Estimates for ideal, clean interfaces

Sc(0001) on Y-ended YB2(11−21) (aluminium diboride structure)
functional: ML-predicted r2SCAN+rVV10
remark: this method has passed no lab check, and failed one on pairs that react
interfacial cleavage energy: 2.07 J/m^2

PtCoO₂(0001)/ZnF₂(100) interface
functional: ML-predicted r2SCAN+rVV10
remark: this method failed a lab check: work of separation
work of separation (WoS): 1.85 J/m^2

PaN(100)/SrHfO₃(010) interface
functional: ML-predicted r2SCAN+rVV10
remark: this method failed a lab check: work of separation
work of separation (WoS): 1.89 J/m^2

film of Ag(111) on Nb-terminated aluminium diboride-structured NbB₂(0001)
functional: ML-predicted r2SCAN+rVV10
remark: this method has passed no lab check, and failed one on pairs that react
interfacial cleavage energy: 3.29 J/m^2